Machine-learning estimates, not calculations

baddeleyite-type HfO2, single In atom replacing Hf adjacent to an extra O atom between lattice sites | ML-HSE06 | stabilization energy of the pair in In_Hf(0) + O_i(+2) → In_Hf–O_i(+2): 0.7 eV
zinc-blende GaAs, La on Ga's site next to interstitial F | surrogate HSE06 | defect-pair binding energy for La_Ga(0) + F_i(-1) → La_Ga–F_i(-1): 0.45 eV
wurtzite ZnO, Cr_i-Zn_i pair | estimated HSE06 | binding energy for E_F pinned at mid-gap: -0.65 eV
zinc-blende SiGe, As_Si-Ta_Ge pair, an ordered alloy | ML-estimated HSE06 | binding energy for As_Si(+1) + Ta_Ge(+1) + 2 e⁻ → As_Si–Ta_Ge(0): 0.49 eV